## Ag2SO3 (P21/c), nickel substitutional on silver
ML-r2SCAN with HSE06 band edges results
remark: further charges may be stable
trap level Et − Ev (0/−): 2.77 eV